Estimates for ideal, clean interfaces

| crystal | functional | remark | W_sep [J/m^2] |
|---|---|---|---|
| film of Pb(001) on PdCoO₂(011̄2) | ML-r2SCAN+rVV10 | this method has passed no lab check, and failed one on pairs that react | 1.23 |
| film of rhombohedral RbErO₂(0001) on hexagonal Al₅C₃N(0001) | ML-r2SCAN+rVV10 | - | 0.32 |
| film of cubic Co₂MnSi(110) on tetragonal CuMnAs(001) | ML-r2SCAN+rVV10 | - | 3.54 |
| film of cubic ZrIr₃(100) on C15 YNi₂(100) | ML-r2SCAN+rVV10 | - | 4.37 |